Estimates for ideal, clean interfaces

formula	theory	remark	work of separation [J/m²]
cubic BeTe(110) covered by W(110) (Im-3m)	ML-estimated r2SCAN+rVV10	this method failed a lab check: work of separation	2.16
Im-3m Ta(110) on Fd-3m ZnGa2O4(100)	ML-estimated r2SCAN+rVV10	this method failed a lab check: work of separation	3.7
Pnma CoB(110) on I-42d MgGeAs2(001)	ML-estimated r2SCAN+rVV10	this method failed a lab check: work of separation	2.55
P4/mmm NbIr(110) on P21/m Bi2In4S9(100)	ML-estimated r2SCAN+rVV10	this method failed a lab check: work of separation	2.03
trigonal Pr2O3(0001) covered by monoclinic ZnSiO3(100)	ML-estimated r2SCAN+rVV10	-	1.41
graphite-structured C(0001) covered by Os(0001)	ML-estimated r2SCAN+rVV10	this method failed its lab check	0.59
Im-3m V(100) on P4/mbm Ta3B2(110)	ML-estimated r2SCAN+rVV10	-	5.32
tetragonal CaGeN2(110) covered by hexagonal YSi2(11-20)	ML-estimated r2SCAN+rVV10	this method failed a lab check: work of separation	1.65